Machine-learning estimates, not calculations

1. cubic BAs (space group F-43m), Cu on B's site next to F on As's site: estimated HSE06 Eb (> 0 is attractive) for neutral pair from neutral constituents 3.33 eV
2. diamond cubic Si, Ni in an interstitial position neighboring a substitutional Pd dopant: surrogate HSE06 Eb (> 0 is attractive) for Pd(Si)^- + Ni(i)^0 → (Pd(Si)-Ni(i))^- 0.53 eV
3. Cu2O (space group Pn-3m), Si on Cu's site next to interstitial Ni: surrogate HSE06 Eb (> 0 is attractive) for Si(Cu)^- + Ni(i)^0 → (Si(Cu)-Ni(i))^- 0.68 eV
4. alpha-quartz SiO2, F in an interstitial position neighboring Cu in an interstitial position: estimated HSE06 Eb (> 0 is attractive) for Fermi level at the valence band maximum -0.33 eV
5. 4H-SiC (space group No. 186), H in an interstitial position neighboring Re on the Si site: surrogate HSE06 Eb (> 0 is attractive) for Re(Si)^+ + H(i)^+ → (Re(Si)-H(i))^2+ 0.44 eV
6. h-BN (space group P63/mmc), Zr on B's site next to a vacancy of N: ML-estimated HSE06 Eb (> 0 is attractive) for Zr(B)^0 + Va(N)^0 → (Zr(B)-Va(N))^0 4.83 eV
7. cubic In2O3, Si on the In site neighboring Cu on the In site: surrogate HSE06 Eb (> 0 is attractive) for Cu(In)^- + Si(In)^+ → (Cu(In)-Si(In))^0 0.88 eV
8. ZnTe (space group F-43m), Ga on Zn's site next to interstitial Be: ML-HSE06 Eb (> 0 is attractive) for Fermi level at the valence band maximum -0.6 eV
9. hafnium zirconium oxide HfZrO4 (space group No. 7), N in an interstitial position neighboring B on the Hf site, ordered alloy: ML-estimated HSE06 Eb (> 0 is attractive) for neutral pair from neutral constituents 3.19 eV
10. diamond-cubic Ge (space group Fd-3m), S on Ge's site next to interstitial O: surrogate HSE06 Eb (> 0 is attractive) for S(Ge)^2+ + O(i)^0 → (S(Ge)-O(i))^2+ 0.46 eV
11. cubic Sc2O3 (space group Ia-3), O on Sc's site next to S on O's site: ML-predicted HSE06 Eb (> 0 is attractive) for neutral pair from neutral constituents 2.25 eV
12. cubic diamond (C), K in an interstitial position neighboring a substitutional Pt dopant: ML-predicted HSE06 Eb (> 0 is attractive) for Fermi level at the conduction band minimum 3.47 eV
13. indium gallium zinc oxide InGaZnO4 (space group No. 10), Nb on the Ga site neighboring Hf on the Ga site, ordered alloy: ML-HSE06 Eb (> 0 is attractive) for Hf(Ga)^+ + Nb(Ga)^2+ → (Hf(Ga)-Nb(Ga))^3+ -0.39 eV
14. m-ZrO2, Li in an interstitial position neighboring Nb on the Zr site: estimated HSE06 Eb (> 0 is attractive) for Nb(Zr)^0 + Li(i)^+ → (Nb(Zr)-Li(i))^+ 0.17 eV
15. MgO (space group Fm-3m), Ca on Mg's site next to Zn on Mg's site: ML-HSE06 Eb (> 0 is attractive) for neutral pair from neutral constituents 0.09 eV
16. β-Ga2O3 (space group No. 12), Sn on the Ga site neighboring Re on the Ga site: estimated HSE06 Eb (> 0 is attractive) for Fermi level at the conduction band minimum -0.01 eV
17. monoclinic HfO2, Si on the Hf site neighboring Se on the O site: ML-estimated HSE06 Eb (> 0 is attractive) for neutral pair from neutral constituents 1.87 eV
18. rutile TiO2, Zn on the Ti site neighboring Ga on the Ti site: surrogate HSE06 Eb (> 0 is attractive) for Ga(Ti)^- + Zn(Ti)^0 → (Ga(Ti)-Zn(Ti))^- 0.28 eV
19. wurtzite BeO (space group No. 186), Be interstitial neighboring Ga on the O site: surrogate HSE06 Eb (> 0 is attractive) for Ga(O)^3- + Be(i)^0 → (Ga(O)-Be(i))^3- 2.36 eV
20. alpha-Al2O3, Fe on the Al site neighboring F on the O site: ML-estimated HSE06 Eb (> 0 is attractive) for F(O)^+ + Fe(Al)^+ → (F(O)-Fe(Al))^2+ -0.34 eV
21. α-GaN, H in an interstitial position neighboring Na on the Ga site: ML-HSE06 Eb (> 0 is attractive) for Fermi level at the valence band maximum 1.29 eV
22. beta-Si3N4 (space group No. 176), O in an interstitial position neighboring Re on the Si site: ML-estimated HSE06 Eb (> 0 is attractive) for Re(Si)^- + O(i)^2- → (Re(Si)-O(i))^3- -0.12 eV
23. ZB GaAs, Si on the As site neighboring Nb on the Ga site: ML-predicted HSE06 Eb (> 0 is attractive) for Fermi level at the valence band maximum 0.83 eV
24. hafnon (HfSiO4), In on the Si site neighboring Cu on the Si site: ML-HSE06 Eb (> 0 is attractive) for Cu(Si)^+ + In(Si)^+ → (Cu(Si)-In(Si))^2+ 0.29 eV